Approximate values from a learned model for materials that may not exist.

Within ML-HSE06 with spin–orbit coupling, the Ge0.9375Sn0.0625–Si0.8125Ge0.1875 heterointerface (substrate: Si0.25Ge0.75(001)) (remark: this method failed a lab check) is found to have a hole barrier from the first layer into the second layer of 0.71 eV. Within ML-HSE06 with spin–orbit coupling, the AlSb–In0.4375Al0.5625As heterointerface (substrate: InP(001)) (remark: this method failed a lab check) is found to have a hole barrier from the first layer into the second layer of 0.76 eV. the In0.125Ga0.875Sb–In0.6875Ga0.3125P0.3125Sb0.6875 heterointerface (substrate: In0.125Ga0.875Sb(110)) was studied in ML-HSE06 with spin–orbit coupling (remark: this method failed a lab check), where its hole barrier from the first layer into the second layer equals 0.17 eV. the In0.25Ga0.75Sb–In0.25Al0.375Ga0.375As0.1875Sb0.8125 heterointerface (substrate: GaSb(001)) was studied in ML-HSE06 with spin–orbit coupling (remark: this method failed a lab check), where its hole barrier from the first layer into the second layer equals 0.30 eV. Within ML-HSE06 with spin–orbit coupling, the InP0.5625Sb0.4375–In0.25Al0.375Ga0.375As0.1875Sb0.8125 heterointerface (substrate: GaSb(110)) (remark: this method failed a lab check) is found to have a hole barrier from the first layer into the second layer of -0.18 eV. In0.4375Ga0.5625As/Zn0.75Mg0.25S0.5Se0.3125Te0.1875 on Ge(110) was studied in ML-HSE06 with spin–orbit coupling (remark: this method failed a lab check), where its hole barrier from the first layer into the second layer equals 1.18 eV. AlAs0.5Sb0.5/In0.125Al0.875Sb on In0.5Ga0.5Sb(001) was studied in ML-HSE06 with spin–orbit coupling (remark: this method failed a lab check), where its hole barrier from the first layer into the second layer equals -0.07 eV. the Cd0.5625Mg0.4375Se0.6875Te0.3125–In0.5Al0.5As heterointerface (substrate: GaSb(110)) was studied in ML-HSE06 with spin–orbit coupling (remark: this method failed a lab check), where its hole barrier from the first layer into the second layer equals -0.66 eV. the In0.1875Ga0.8125As0.3125P0.6875–GaAs heterointerface (substrate: InSb(001)) was studied in ML-HSE06 with spin–orbit coupling (remark: this method failed a lab check), where its hole barrier from the first layer into the second layer equals -0.13 eV. the In0.9375Al0.0625As0.5P0.5–In0.25Al0.75As0.75Sb0.25 heterointerface (substrate: In0.25Al0.75As(001)) was studied in ML-HSE06 with spin–orbit coupling (remark: this method failed a lab check), where its hole barrier from the first layer into the second layer equals -0.14 eV. the Al0.875Ga0.125Sb–In0.9375Ga0.0625As0.875Sb0.125 heterointerface (substrate: GaSb(001)) was studied in ML-HSE06 with spin–orbit coupling (remark: this method failed a lab check), where its hole barrier from the first layer into the second layer equals 0.12 eV. the In0.25Al0.75As0.125Sb0.875–GaSb heterointerface (substrate: InP0.5625Sb0.4375(110)) was studied in ML-HSE06 with spin–orbit coupling (remark: this method failed a lab check), where its hole barrier from the first layer into the second layer equals -0.40 eV. Within ML-HSE06 with spin–orbit coupling, Cd0.0625Mg0.9375Se/Ge on InP(001) (remark: this method failed a lab check) is found to have a hole barrier from the first layer into the second layer of -2.22 eV. Within ML-HSE06 with spin–orbit coupling, the Al0.125Ga0.875As–Cd0.1875Mg0.8125S0.25Se0.75 heterointerface (substrate: GaAs(001)) (remark: this method failed a lab check) is found to have a hole barrier from the first layer into the second layer of 1.60 eV. the In0.3125Ga0.6875As–In0.5625Ga0.4375P heterointerface (substrate: GaAs(110)) was studied in ML-HSE06 with spin–orbit coupling (remark: this method failed a lab check), where its hole barrier from the first layer into the second layer equals 0.59 eV. the In0.6875Al0.3125As0.25Sb0.75–In0.75Ga0.25P heterointerface (substrate: GaAs(001)) was studied in ML-HSE06 with spin–orbit coupling (remark: this method failed a lab check), where its hole barrier from the first layer into the second layer equals 1.39 eV.